Learned estimates of DFT results for real and hypothetical materials (not first-principles results).

Task: estimate the ML-r2SCAN+rVV10 result for ScWN<sub>2</sub>(112) surface (space group P-1).
Answer: surface formation energy 1.85 J m-2